amorphous Si44La30Al26 oxide by an ML model of a learned potential => mass density 3.78 g/cm3
amorphous Ga<sub>14</sub>La<sub>6</sub>As<sub>54</sub>Se<sub>26</sub> by an ML model of a learned potential => mass density 4.80 g/cm3
amorphous As oxynitride with 23% N by an ML model of a learned potential => mass density 3.94 g/cm3
amorphous As<sub>27</sub>Si<sub>8</sub>Se<sub>46</sub>Te<sub>19</sub> by an ML model of a learned potential => mass density 4.30 g/cm3
amorphous Si<sub>0.86</sub>Ti<sub>0.09</sub>Mg<sub>0.05</sub>O<sub>1.645</sub>N<sub>0.203</sub> by an ML model of a learned potential => mass density 2.38 g/cm3
amorphous As30Ga7Si11Te52 by an ML model of a learned potential => mass density 4.92 g/cm3
amorphous Ge<sub>35</sub>Se<sub>65</sub> by an ML model of a learned potential => mass density 4.05 g/cm3
amorphous 71SiO<sub>2</sub>–29Sc<sub>2</sub>O<sub>3</sub> (mol%) by an ML model of a learned potential => mass density 2.86 g/cm3
amorphous Ge<sub>25</sub>Si<sub>22</sub>Sb<sub>6</sub>S<sub>27</sub>Te<sub>20</sub> by an ML model of a learned potential => mass density 3.62 g/cm3
amorphous As35Si6Se40S19 by an ML model of a learned potential => mass density 3.64 g/cm3
amorphous Sb oxynitride with 17% N by an ML model of a learned potential => mass density 4.98 g/cm3
amorphous As27Ga24Si13Se36 by an ML model of a learned potential => mass density 4.31 g/cm3
amorphous Ge<sub>26</sub>Si<sub>23</sub>Se<sub>51</sub> by an ML model of a learned potential => mass density 3.80 g/cm3
amorphous As<sub>14</sub>Sb<sub>31</sub>Si<sub>15</sub>Te<sub>40</sub> by an ML model of a learned potential => mass density 5.30 g/cm3
amorphous Te<sub>27</sub>Ge<sub>6</sub>Se<sub>67</sub> by an ML model of a learned potential => mass density 4.63 g/cm3
amorphous As<sub>59</sub>Te<sub>41</sub> by an ML model of a learned potential => mass density 5.23 g/cm3
amorphous Al72As21Ti7 oxide by an ML model of a learned potential => mass density 3.26 g/cm3
amorphous Al56Si37Ti7 oxide by an ML model of a learned potential => mass density 2.61 g/cm3
amorphous Al<sub>0.43</sub>Si<sub>0.32</sub>Ta<sub>0.25</sub>O<sub>1.319</sub>N<sub>0.394</sub> by an ML model of a learned potential => mass density 4.30 g/cm3
amorphous Si50Y37Ta13 oxide by an ML model of a learned potential => mass density 4.17 g/cm3
amorphous As<sub>25</sub>S<sub>55</sub>Se<sub>20</sub> by an ML model of a learned potential => mass density 3.04 g/cm3
amorphous Si<sub>0.8</sub>Ta<sub>0.2</sub>O<sub>1.887</sub>N<sub>0.142</sub> by an ML model of a learned potential => mass density 3.26 g/cm3
amorphous Ga9Sb8Te73Se10 by an ML model of a learned potential => mass density 5.64 g/cm3
amorphous As<sub>17</sub>Ge<sub>18</sub>S<sub>55</sub>Se<sub>10</sub> by an ML model of a learned potential => mass density 2.86 g/cm3
amorphous Si<sub>0.93</sub>Ti<sub>0.07</sub>O<sub>1.66</sub>N<sub>0.226</sub> by an ML model of a learned potential => mass density 2.35 g/cm3
amorphous Sc67Si33 oxynitride with 27% N by an ML model of a learned potential => mass density 3.52 g/cm3
amorphous 79.5SiO<sub>2</sub>–13.3Sc<sub>2</sub>O<sub>3</sub>–4.2Y<sub>2</sub>O<sub>3</sub>–3Ta<sub>2</sub>O<sub>5</sub> (mol%) by an ML model of a learned potential => mass density 2.96 g/cm3
amorphous As71La22Ti7 oxynitride with 33% N by an ML model of a learned potential => mass density 4.75 g/cm3
amorphous Sc<sub>0.58</sub>Si<sub>0.42</sub>O<sub>1.42</sub>N<sub>0.194</sub> by an ML model of a learned potential => mass density 3.25 g/cm3
amorphous Ti68Te32 oxide by an ML model of a learned potential => mass density 4.40 g/cm3
amorphous Ga21S79 by an ML model of a learned potential => mass density 2.53 g/cm3
amorphous Sb<sub>26</sub>Ge<sub>10</sub>Se<sub>44</sub>Te<sub>20</sub> by an ML model of a learned potential => mass density 5.06 g/cm3